Machine-learning estimates, not calculations

With ML-predicted r²SCAN, we obtain for interstitial P diffusion in alumina in C2/m (θ-phase, +1 charge state) a migration barrier of 0.57 eV. With ML-predicted HSE06, we obtain for the Fe-Ta pair (Fe_Hf–Ta_Hf) in baddeleyite-type hafnium oxide (remark: shallow levels aren't counted) a transition level above valence band (-1/-2) of 5.04 eV. Calculations on the N-Cu pair (N_C–Cuᵢ) in 4H-silicon carbide in P6₃mc with ML-estimated HSE06 yield a binding energy (positive if they attract) (Fermi level at the conduction band's bottom) of 1.1 eV. Calculations on interstitial F next to interstitial O in alpha-quartz SiO2 in P3221 with ML-HSE06 (remark: shallow levels aren't counted) yield a transition level below conduction band (0/-1) of 4.74 eV.